Sr2Ca7F18 in P-1, at 300 K by ML-r²SCAN+U → median relaxation time of heat-carrying phonons 4.16 ps
Hf7ZrSiW3C10 in P-3m1 by ML-r²SCAN → bare intraband plasma frequency ħω_p 3.01 eV
WNd2O6 in P-31m by ML-r²SCAN shifted to the HSE06 gap (remark: 4f levels left out) → estimated absorption onset relative to the band gap 0.286 eV
Mn5HPtF11 in P1 by ML-r²SCAN+U → maximum atomic magnetic moment μ_max 4.3 μ_B